Surrogate-model predictions

estimated HSE06 run on orthorhombic Si2N2O, vacant N site adjacent to substitutional Zr on the Si site finished: binding energy (positive if they attract) (Fermi level at the valence band's top) = 1.05 eV